These calculated values have been blurred a little, so none is exact

We ran approximate HSE06 on a complex of a Mg atom occupying a C site and O replacing a C atom in diamond (C) and found that its binding energy when E_F lies at mid-gap is 5.66 eV.